{"compound": "I4/mmm Dy2O2Te(101) on Fd-3m MgAl2O4(111), fit 2", "method": "ML-r²SCAN+rVV10 with HSE06 band edges", "remark": "4f levels left out", "ΔEv (film relative to the substrate) [eV]": 2.92}
{"compound": "Li4PbGeO6", "space_group": "C2", "method": "ML-DFT-r2SCAN", "bulk modulus [GPa]": 98}
{"compound": "Se14H9Cu2N5S2", "space_group": "P3", "method": "ML-r²SCAN+rVV10", "CBM effective mass [m_0]": 1.77}
{"compound": "AlAs0.625Sb0.375/ZnS0.5Se0.4375Te0.0625 on GaSb(001)", "method": "ML-HSE06 + spin-orbit coupling", "remark": "this method failed a lab check", "ΔEv (first layer relative to the second layer) [eV]": 0.62}
{"compound": "FeCo(110) (Pm-3m) with a Sr2TiO4(110) (I4/mmm) overlayer", "method": "ML-r²SCAN+rVV10", "remark": "this method failed a lab check", "work of interfacial separation [J/m²]": 1.76}
{"compound": "Na2Te(111) (Fm-3m) with an OsAl2(001) (I4/mmm) overlayer", "method": "ML-r²SCAN+rVV10", "remark": "this method failed a lab check", "work of interfacial separation [J/m²]": 0.50}
{"compound": "BaAu4Hf", "space_group": "C2/m", "method": "ML-DFT-r2SCAN", "bulk modulus [GPa]": 77}
{"compound": "Al13Ti7(114) surface", "space_group": "Pmmm", "method": "ML-DFT-r2SCAN", "surface formation energy [J/m²]": 1.65}